Machine-learned estimates follow: all values approximate what the named method would give, and none is a calculation or measurement. Some random noise has been added.

Method: ML-estimated r2SCAN; property: segregation energy (negative when the best interface site is more stable than a site inside the semiconductor); structure: a single B atom replacing Si at the buried interface of TiB2-covered Si(111) (remark: an idealized interface); value: -0.42 eV.
In the case of the nearest-neighbour configuration of interstitial Ag and a single Zr interstitial in Ge (Fd-3m), the defect-pair binding energy (all species neutral, positive for attraction) from ML-estimated HSE06 is 0.84 eV.
This section concerns substitutional Hf on the Ge site in the first coordination shell of Al at a site normally held by Si in SiGe, ordered as zinc blende (the real alloy is random), whose neutral-pair binding energy (positive when the pair is more stable than its separate neutral parts) in ML-estimated HSE06 is about 0.2 eV.
For the binding energy (cost of moving the two defects far apart, all species neutral) of a complex of the Cu-on-Ge substitution and substitutional Zr at nearest-neighbour separation in Ge (Fd-3m), ML-estimated HSE06 yields about 1.6 eV.
Next is an interface holding 3.3 atoms/nm² of F between AgMg(110) and TiSi-ended Mn5Si3-type Ti5Si3(10-11) (remark: this method has passed no lab check, and failed one on pairs that react), where ML-estimated r2SCAN+rVV10 puts the impurity-modified work of separation at 1.81 J/m2.
The ML-estimated r2SCAN result for the segregation energy (energy change on moving the dopant from inside the semiconductor to its most stable interface site) of the N_Si substitutional defect at the Ru/SiGe(110) interface (remark: an idealized interface) is about -1.8 eV.
In the ML-estimated r2SCAN+rVV10 description of an overlayer of Co(0001) on Al-ended γ-LiAlO2-type LiAlO2(101) with 7.2 atoms/nm² of H at the buried interface (remark: this method failed a lab check: a work of adhesion's change between two substrates), the relaxed work of separation is 1.2 J/m2.
The table lists the ML-estimated r2SCAN+rVV10 relaxed separation energy per unit area for the TiN(001)-on-Si-ended A15-type V3Si(111) interface carrying Cl impurities at 1.1e15 cm⁻² (remark: this method has passed no lab check, and failed one on pairs that react) as about 1.0 J/m².
The binding energy (neutral pair relative to its separate neutral parts, positive if bound) that ML-estimated HSE06 assigns to one C atom in place of a host O atom and Ba at a site normally held by Mg in adjacent positions in the rock-salt MgO lattice is 0.9 eV.
Result for Cr substituting for Si with interstitial W as its nearest neighbour in SiGe, ordered as zinc blende (the real alloy is random), ML-estimated HSE06 level, pair binding energy (energy of the isolated neutral defects minus that of the neutral pair): about 2.3 eV.
In this work, the defect-pair binding energy (all species neutral, positive for attraction) for the 1NN complex of Ti occupying one Ga site with a single In atom replacing Ga in wurtzite GaN at the ML-estimated HSE06 level is about 1.2 eV.
The interstitial trapping energy (energy before capture minus energy after, neutral charge states throughout) obtained with ML-estimated HSE06 for one Ti atom in an interstitial position trapped by a vacancy decorated with four S on adjacent substitutional sites in Ge (Fd-3m) is about 2.4 eV.
As for a defect pair in Si with substitutional B on the Si site next to a single Ru interstitial, the neutral complex binding energy with ML-estimated HSE06 comes out at 1.4 eV.
This section concerns W(110) bonded to TiC(110) (rock salt structure) with F at a dose of 3.2e14 cm^-2 in between (remark: this method has passed no lab check, and failed one on pairs that react), whose relaxed adhesion energy (work per area to split the interface, minimized over which surface keeps the impurity) in ML-estimated r2SCAN+rVV10 is about 3.1 J/m².
